compound	symmetry	case	method	specific surface energy [J/m²]
sodium cerium sulfide (NaCe4S5)	Immm, orthorhombic	(011) facet	ML-DFT (r2SCAN)	0.78
Ca2AuZn	P21/m	(010) surface	ML-DFT (r2SCAN)	0.69
(100)-oriented ordered Cd0.5Mg0.5O surface	Pna2_1, orthorhombic	-	ML-DFT (r2SCAN)	1.20
(031)-oriented ordered LaIn0.5Al0.5 surface	Imm2, orthorhombic	-	ML-DFT (r2SCAN)	0.91